Estimated by a model fitted to DFT

monoclinic HfO2 in P2_1/c, no. 14, Mo_{Hf}–Ti_{Hf} center by ML-predicted HSE06 -> E_bind (positive means attraction) for Mo_{Hf}^+2 + Ti_{Hf}^0 ⇌ (Mo_{Hf}–Ti_{Hf})^+2 0.17 eV